Surrogate-model predictions

{"formula": "CsCl-type TbZn (110) on top of trigonal Sc2C (0001)", "xc": "ML-predicted r2SCAN+rVV10", "interface separation energy [J m-2]": 2.22}
{"formula": "Im-3m Cr(100) on Cmce Ba2PdF6(100)", "xc": "ML-predicted r2SCAN+rVV10", "remark": "this method failed a lab check: work of separation", "interface separation energy [J m-2]": 1.17}